Estimated by a model fitted to DFT

ScPt(111)/magnesium stannide (111) by surrogate r2SCAN+rVV10 (remark: this method failed a lab check: work of separation) → work of separation 2.24 J/m^2